Neural-network predictions for materials that may not exist:

Formula, Functional, Valence offset (film less substrate) [eV]
cubic CdTe(110)/rhombohedral B₆P(10-11) heterostructure, ML-r²SCAN+rVV10 with HSE06 band edges, 0.48